Estimates for ideal, clean interfaces

Q: What does ML-r2SCAN+rVV10 give for R-3m SrSn2As2(0001) on I41/amd CaCrO4(101) (remark: this method failed a lab check: work of separation)?
A: The separation work is 0.33 J m-2.

Task: estimate the ML-r2SCAN+rVV10 result for hexagonal cadmium selenide (0001)B with a magnesium diboride (10-11) overlayer (remark: this method failed a lab check: work of separation).
Answer: separation work 1.2 J m-2

Q: What does ML-r2SCAN+rVV10 give for magnesium tantalate (100) with a Ba2PCl(10-14) overlayer?
A: The separation work is 1.18 J m-2.

Q: What does ML-r2SCAN+rVV10 give for barium metaniobate (010) with a potassium bromate (11-20) overlayer?
A: The separation work is 0.71 J m-2.

Q: What does ML-r2SCAN+rVV10 give for β-W(110) with a FeNi(101) overlayer?
A: The separation work is 4.57 J m-2.

Q: What does ML-r2SCAN+rVV10 give for platinum(II) sulfide (112) with a cadmium diarsenide (100) overlayer?
A: The separation work is 1.68 J m-2.

Q: What does ML-r2SCAN+rVV10 give for silver subfluoride (01-11) with a PtSn2(111) overlayer?
A: The separation work is 1.15 J m-2.

Task: estimate the ML-r2SCAN+rVV10 result for Ti3InN(110) with an indium(101) overlayer.
Answer: separation work 2.8 J m-2

Task: estimate the ML-r2SCAN+rVV10 result for ruthenium diarsenide (010) with a calcium hydride iodide (001) overlayer.
Answer: separation work 0.21 J m-2

Q: What does ML-r2SCAN+rVV10 give for tantalum(111) with an YGe3(001) overlayer?
A: The separation work is 3.51 J m-2.

Q: What does ML-r2SCAN+rVV10 give for iridium(001) on top of S-terminated Ti2SC(0001) (remark: this method has passed no lab check, and failed one on pairs that react)?
A: The ideal work of separation (W_sep) is 2.7 J m-2.

Q: What does ML-r2SCAN+rVV10 give for Zr2N2S(0001) with a LuMg(111) overlayer (remark: this method failed a lab check: work of separation)?
A: The separation work is 1.94 J m-2.